According to ML-r²SCAN+rVV10, a-Te0.43As0.35Ge0.22 (remark: a learned potential made the glass) has a formation energy of 0.08 eV/atom.
At the ML-r²SCAN+rVV10 level, a-Zr0.51Zn0.4Nb0.09O1.65 (remark: a learned potential made the glass) shows a formation energy of -2.94 eV/atom.
According to ML-r²SCAN+rVV10, a-Zr0.76Zn0.24Ox (remark: a learned potential made the glass) has a formation energy of -3.30 eV/atom.
According to ML-r²SCAN+rVV10, a-Ba0.63Sr0.37Ox (remark: a learned potential made the glass) has a formation energy of -2.73 eV/atom.
According to ML-r²SCAN+rVV10, a-Ti0.7Nb0.18Te0.12O2.09 (remark: a learned potential made the glass) has a formation energy of -2.95 eV/atom.
According to ML-r²SCAN+rVV10, amorphous Ba34Sb13As7Si46 (remark: a learned potential made the glass) has a formation energy of -0.54 eV/atom.
According to ML-r²SCAN+rVV10, a-Hf0.54Zr0.27Ti0.19Ox (remark: a learned potential made the glass) has a formation energy of -3.64 eV/atom.
According to ML-r²SCAN+rVV10, a-Ta0.42Zn0.4Ba0.18O1.63 (remark: a learned potential made the glass) has a formation energy of -2.69 eV/atom.
At the ML-r²SCAN+rVV10 level, amorphous Bi46Si46Mg8 oxide (remark: a learned potential made the glass) shows a formation energy of -2.27 eV/atom.
According to ML-r²SCAN+rVV10, a-S0.61Si0.39 (remark: a learned potential made the glass) has a formation energy of -0.54 eV/atom.
At the ML-r²SCAN+rVV10 level, a-Ta0.87Pb0.13Ox (remark: a learned potential made the glass) shows a formation energy of -2.90 eV/atom.
At the ML-r²SCAN+rVV10 level, a-Zr0.47Hf0.26Sc0.18Y0.09O1.86 (remark: a learned potential made the glass) shows a formation energy of -3.74 eV/atom.